Estimated by a model fitted to DFT

3C-SiC, Y in place of one Si atom beside Mg substituting for C
functional: surrogate HSE06
association energy for Mg_C(0) + Y_Si(-1) → Mg_C–Y_Si(-1): 1.59 eV

silicon, N interstitial beside a Pd atom occupying a Si site
functional: surrogate HSE06
remark: shallow levels aren't counted
transition level above valence band (0/-1): 0.75 eV

BAs (F-43m), Zr(B) diffusing via V(B) in charge state -2, zinc-blende
functional: ML-estimated r2SCAN
long-range migration barrier: 3.78 eV

rhombohedral LaAlO3, interstitial Pd atoms [+1]
functional: ML-estimated HSE06
migration barrier: 1.17 eV

GaP (F-43m), nickel migration by the interstitial mechanism, zinc-blende, charge +2
functional: ML-HSE06
energy barrier for diffusion (excluding formation): 0.91 eV

In0.5Ga0.5As, with In and Ga in alternate (001) planes (the real alloy is mostly random), C occupying one As site with a single Fe atom replacing Ga as its nearest neighbour
functional: ML-predicted HSE06
Fermi-level-dependent binding energy at the conduction band's bottom: -0.22 eV

zinc-blende AlAs (F-43m), Li_Al-Mn_i pair
functional: surrogate HSE06
defect-pair binding energy for Li_Al(-1) + Mn_i(+1) → Li_Al–Mn_i(0): 1.8 eV

α-GaN, W substituting for Ga next to a single C atom replacing N
functional: surrogate HSE06
binding energy (positive if they attract) (C_N(-1) + W_Ga(+2) → C_N–W_Ga(+1)): 1.69 eV